Predictions of a model fitted to DFT for known or invented materials (not calculations).

Formula  Theory  Remark  Estimated Tauc-plot optical bandgap [eV]
amorphous Bi0.68Ta0.15Ga0.12Pb0.05O1.625  ML-r²SCAN with HSE06's shift  a learned potential made the glass; this method failed a lab check  3.38
amorphous Ga44Se25Te31  ML-r²SCAN with HSE06's shift  a learned potential made the glass; this method failed a lab check  1.25